Estimated by a model fitted to DFT

With surrogate r2SCAN+rVV10, we obtain for Mg(10-10) [P6_3/mmc] on an Ir3Si(101) [I4/mcm] substrate a work of separation of 3.5 J/m². Calculations on Pd3Te2(021) [Cmcm] on a Ta(110) [Im-3m] substrate with surrogate r2SCAN+rVV10 yield a work of separation of 3.8 J/m². Calculations on Cr3C2(001) [Pnma] on a Lu(10-10) [P6_3/mmc] substrate with surrogate r2SCAN+rVV10 yield a work of separation of 4.1 J/m². Calculations on K(110) [Im-3m] on a Sb(01-15) [R-3m] substrate with surrogate r2SCAN+rVV10 yield a work of separation of 1 J/m².